Estimates for ideal, clean interfaces

Compound; Theory; Remark; W_sep [J/m²]
Fd-3m La2Zr2O7(110) with a P63/mmc MnBi(10-10) overlayer; ML-estimated r²SCAN+rVV10; this method failed a lab check: work of separation; 0.5